Surrogate-model predictions

At the ML-estimated r²SCAN+rVV10 level, P21/m MoTe2(001) on F-43m ScAuSn(110) (remark: this method failed a lab check: work of separation) shows an ideal work of separation (W_sep) of 1 J/m².
At the ML-estimated r²SCAN+rVV10 level, a monoclinic hafnium oxide (11-1)/tetragonal Na2HgO2 (001) junction shows an ideal work of separation (W_sep) of 0.7 J/m².
According to ML-estimated r²SCAN+rVV10, a tantalum nitride (10-10) (P-6m2)/matlockite-type neodymium oxychloride (001) junction (remark: this method failed a lab check: work of separation) has an ideal work of separation (W_sep) of 0.4 J/m².
At the ML-estimated r²SCAN+rVV10 level, Pnma MoGe2(100) on I4/m Nb21S8(100) shows an ideal work of separation (W_sep) of 3.1 J/m².